{"formula": "TaK5O5", "sg": "C2/c, monoclinic", "xc": "ML-r²SCAN", "hole Fröhlich parameter α_h": 13.9}
{"formula": "NaWO2(AsO4)", "sg": "P21/c", "xc": "ML-r2SCAN + SOC", "r2SCAN E_g w/ SOC [eV]": 3.54}
{"formula": "Ti5Al3", "sg": "Cmmm", "xc": "ML-r²SCAN", "interband imaginary permittivity ε″ at 0.75 eV": 49.1}
{"formula": "Pt6MgY", "sg": "P4/mmm, tetragonal", "xc": "ML-r²SCAN", "max. plasma freq. [eV]": 5.13}
{"formula": "MgScLa6", "sg": "P4/mmm, tetragonal", "xc": "ML-r²SCAN", "remark": "probably metallic, and in good metals electrons carry most of the heat", "minimum phonon thermal conductivity [W/m·K]": 0.352}
{"formula": "Mg10Bi3YO16", "sg": "P1, triclinic", "case": "(211) facet", "xc": "ML-r²SCAN", "filled surface-state level above E_v [eV]": 0.246}
{"formula": "Ir2PdMn", "sg": "I4/mmm, tetragonal", "xc": "ML-r²SCAN", "−ε_1/ε_2 at 633 nm": 0.32}
{"formula": "In2Ni7", "sg": "P-31m, trigonal", "xc": "ML-r²SCAN", "transverse elastic wave velocity v_t [km s⁻¹]": 2.58}
{"formula": "gallium nitride (110) (F-43m) deposited on bismuth metasilicate (110) (Cmc2_1)", "xc": "ML-r2SCAN+rVV10", "interfacial dipole [eV]": 1.63}
{"formula": "Au2S3", "sg": "Fdd2, orthorhombic", "xc": "ML-r²SCAN", "phonon free energy F_ph(200 K) [meV/atom]": 10.7}
{"formula": "TiCsPS5", "sg": "Cmc2_1, orthorhombic", "xc": "ML-HSE", "predicted direct gap E_g,dir with spin-orbit coupling included [eV]": 2.10}
{"formula": "KZnPO4", "sg": "P21/c", "xc": "ML-r2SCAN + SOC", "valence-band linear Rashba/Dresselhaus spin-splitting coefficient [eV Å]": 0.0000}